## LiGaSe2 in P-1, (010) face
ML-r²SCAN+rVV10 results
surface energy per unit area: 0.3 J/m^2

## MnAlO(VO4) in P21/c, (100) face
ML-r²SCAN+U results
surface energy per unit area: 0.9 J/m^2

## InGa3P4 in Pmn21, (210) face
ML-DFT (r2SCAN) results
surface energy per unit area: 0.7 J/m^2

## NaMgPO4 in P3m1, (11-20) surface
ML-DFT (r2SCAN) results
surface energy per unit area: 0.9 J/m^2

## YRh3In2 in Imma, (101) face
ML-DFT (r2SCAN) results
surface energy per unit area: 1.5 J/m^2

## Ag2Mn2Te3 in R-3m, (01-18) surface
ML-DFT (r2SCAN) results
surface energy per unit area: 0.3 J/m^2

## HfIr4Zn2Si in P4/mmm, (112) surface
ML-DFT (r2SCAN) results
surface energy per unit area: 1.8 J/m^2

## Ba3Y7In9Te20 in R3m, (11-20) face
ML-r²SCAN+rVV10 results
surface energy per unit area: 0.6 J/m^2

## Al2SeAs in I-42d, (112) surface
ML-DFT (r2SCAN) results
surface energy per unit area: 0.5 J/m^2

## La2(CN2)3 in R-3c, (01-12) face
ML-r²SCAN+rVV10 results
surface energy per unit area: 0.6 J/m^2

## LiAsTe2 in R-3, (11-23) face
ML-DFT (r2SCAN) results
surface energy per unit area: 0.2 J/m^2

## BiKS2 in P21/m, (010) face
ML-DFT (r2SCAN) results
surface energy per unit area: 0.3 J/m^2